Estimates, from a fitted model

Columns: ML-estimated refractive index; ML-estimated thermal conductivity k [W/(m K)]; ML-estimated θ_D [K]
Cd2Rb2Se3O12: 1.7 1.5 260
hydrogen selenide: 1.8 4.2 170
ReCaH4BrO6: 1.8 1.3 260
monoclinic MnNa3PSO7 (space group P2_1/m, #11): 1.6 1.5 420
monoclinic phosphorus pentasulfide (space group P2_1/c, #14): 2.2 3.4 210
NH4CuCl3: 1.8 1.1 250
tetragonal CuRb2H4O2F4 (space group P4_2/mnm, #136): 1.5 1.1 270
trigonal La0.94Ga0.06LuO3 (space group P-3m1, #164): 2.1 2.6 400